Predictions of a model fitted to DFT for known or invented materials:

With ML-r2SCAN, we obtain for Ca2CrCu3 (space group Immm) an unscreened plasma frequency of 3.2 eV. With ML-HSE06+SOC, we obtain for the InAs/In₀.₆₈₇₅Ga₀.₃₁₂₅As₀.₈₇₅Sb₀.₁₂₅ interface on a (001) GaSb substrate (remark: this method failed a lab check) a conduction band offset of In₀.₆₈₇₅Ga₀.₃₁₂₅As₀.₈₇₅Sb₀.₁₂₅ with respect to InAs of 0.0 eV. With ML-r2SCAN, we obtain for Ba₃NaBe₂SiSbO₁₀ (space group P-1, triclinic) (remark: without LO-TO splitting) a maximum zone-center phonon frequency (no LO-TO splitting) of 992 cm-1. With ML-r2SCAN, without spin-orbit coupling, over all directions, we obtain for SrCuBS₄ (space group I-4, tetragonal) an average electron effective mass of 2.1 m_e. With ML-r2SCAN+rVV10, we obtain for AgMg(110) deposited on antifluorite-type Na₂O(111) (remark: this method failed a lab check) a work of separation (WoS) of 0.4 J/m2. Calculations on P63/mmc Ti(0001) on P4/nmm BaZrN2(001) with ML-r2SCAN+rVV10 (remark: this method failed a lab check) yield a work of interfacial separation of 1.7 J/m2. With ML-r2SCAN+rVV10 with HSE06 band edges, we obtain for LiCl(100) grown on MgI₂(0001) a valence band offset of LiCl with respect to MgI₂ of -1.2 eV. With ML-r2SCAN, we obtain for a (001) slab of FeMn₄Al (space group C2/m, monoclinic) a vacuum work function of 4.2 eV.